Estimated by a model fitted to DFT

GaPO4(10-12) [P3121]/NaH(100) [Fm-3m] stack by surrogate r2SCAN+rVV10 -> separation work 1.17 J m-2
MgB2(0001) [P6/mmm]/Ni3C(10-14) [R-3c] stack by surrogate r2SCAN+rVV10 -> separation work 4.62 J m-2
SrS(100) [Fm-3m]/Cu2CdGeSe4(001) [I-42m] stack by surrogate r2SCAN+rVV10 -> separation work 0.65 J m-2
PdSb2(111) [Pa-3]/Be(0001) [P63/mmc] stack by surrogate r2SCAN+rVV10 -> separation work 2.36 J m-2
PtGe2(101) [Pnnm]/Ni3P(110) [I-4] stack by surrogate r2SCAN+rVV10 -> separation work 2.26 J m-2
P(010) [Cmce]/NiF2(110) [P42/mnm] stack by surrogate r2SCAN+rVV10 -> separation work 0.32 J m-2
TaN(100) [Fm-3m]/NbTe4(100) [P4/mcc] stack by surrogate r2SCAN+rVV10 -> separation work 1.08 J m-2
TaN(10-10) [P-62m]/Si2N2O(110) [Cmc21] stack by surrogate r2SCAN+rVV10 (remark: this method failed a lab check: work of separation) -> separation work 2.97 J m-2
MgAg(110) [Pm-3m]/DyH2(110) [Fm-3m] stack by surrogate r2SCAN+rVV10 -> separation work 1.31 J m-2
rhenium diboride-type ReB2(11−20) with a Cr(110) overlayer by surrogate r2SCAN+rVV10 (remark: this method has passed no lab check, and failed one on pairs that react) -> ideal work of separation (W_sep) 4.88 J m-2
TaNi3(001) [Pmmn]/RbAlF4(100) [P4/mbm] stack by surrogate r2SCAN+rVV10 (remark: this method failed a lab check: work of separation) -> separation work 0.49 J m-2
Nb5Se4(110) [I4/m]/ZnAl2S4(100) [Fd-3m] stack by surrogate r2SCAN+rVV10 (remark: this method failed a lab check: work of separation) -> separation work 0.56 J m-2